These notes report only estimates from a machine-learned model of what the named methods would give, not calculations or measurements. Some random noise has been added.

The estimated HSE06 hybrid DFT result for the incremental binding energy (separate cluster and interstitial minus the combined complex, all neutral) of the Be2V cluster in diamond-cubic Ge (Fd-3m) with a single fluorine interstitial attached is 3.0 eV.
With estimated HSE06 hybrid DFT, the association energy for neutral pair from neutral constituents (positive means attraction) for substitutional Sr paired with a Cl interstitial (Sr$_{\mathrm{Si}}$–Cl$_{\mathrm{i}}$) in silicon-I is 2.02 eV.
Estimated HSE06 hybrid DFT sequential binding energy (energy with which the preformed neutral cluster holds one further neutral interstitial) for an interstitial tantalum atom bound to the Ge2V complex in diamond cubic elemental silicon: 3.0 eV.
The estimated r2SCAN+rVV10 value of the relaxed film-substrate work of separation for RuAl(110) bonded to orthorhombic perovskite-structured LaScO3(001) with sulfur at a dose of 1.2e15 cm^-2 in between (remark: this method failed a lab check: a work of adhesion's change between two substrates) is 0.82 J/m2.
If estimated HSE06 hybrid DFT is used for the manganese–sodium complex (Mn_i–Na_i) in HfO4Zr (Pc, No. 7, ordered alloy structure), the resulting binding energy (positive if they attract) (between neutral defects) is about 0.98 eV.
For a pair made of a N-on-Ge substitution and a B interstitial defect in zinc-blende Si₀.₅Ge₀.₅ (ordered alloy structure), the binding energy of the complex (neutral pair from neutral constituents, > 0 is attractive) expected from estimated HSE06 hybrid DFT is 3.74 eV.
Within estimated HSE06 hybrid DFT, the interstitial detachment energy (cost of moving the added interstitial far from the cluster, all species neutral) for the defect in elemental silicon made by adding a single nitrogen interstitial to a single Bi2V defect comes to about 2.79 eV.
The estimated r2SCAN+rVV10 value of the relaxed work of separation for FeB-structured HfSi(111) covered first with 1.0e15 atoms/cm² of zirconium and then with Ag(001) (remark: this method has passed no lab check, and failed one on pairs that react) is 2.8 J/m2.
This section concerns K(110) on N-terminated ε-Fe2N-structured Ta2N(0001) with an amount of oxygen equivalent to 1.00 ML between them (remark: not checked against measurements), whose film-substrate work of separation (including relaxation, with the impurity remaining on the surface where it is more stable) in estimated r2SCAN meta-GGA is 1.3 J/m2.
Our estimated HSE06 hybrid DFT estimate of the pairing energy (isolated defects minus complex) for neutral defects for the Se_{Ge}–Sc_{i} pair in zinc-blende Si0.5Ge0.5 (F-43m, an ordered alloy) is about 1.2 eV.
The table lists the estimated HSE06 hybrid DFT E_bind for neutral pair from neutral constituents (isolated defects minus complex) for the complex formed by substitutional Se on the Si site and the N interstitial (Se_Si–N_i) in zinc blende SiGe (an ordered alloy) as 1.11 eV.
Going by estimated HSE06 hybrid DFT, the binding energy (> 0 is attractive) for neutral defects for a hydrogen-for-carbon substitution next to an yttrium-for-silicon substitution in 3C-silicon carbide (F-43m, No. 216) should be 2.8 eV.
If you need the interstitial binding energy (relative to the existing neutral cluster and a distant neutral interstitial, positive if bound) for an extra molybdenum atom between lattice sites trapped by a cluster of four Bi substituted next to a vacancy in diamond-cubic germanium (No. 227), estimated HSE06 hybrid DFT gives 1.0 eV.
